Rough figures, taken from calculations and perturbed at random

Compound & Case & Theory & Equilibrium binding energy at mid-gap [eV] \\
\hline
monoclinic HfO2 & Nb-on-Hf substitution with Ca occupying one Hf site as its nearest neighbour & approximate HSE06 & 1.02 \\